According to ML-DFT-r2SCAN, a crystalline Zr3W/amorphous HfSiO4 gate stack (remark: a learned potential made the glass; this method failed a lab check) has a Φm,eff of 3.92 eV.

According to ML-RPBE, the (111) surface of Ti6Nb7Bi6O5 [Fm-3m] has a nitrogen adsorption energy calculated with the RPBE functional of -2.00 eV.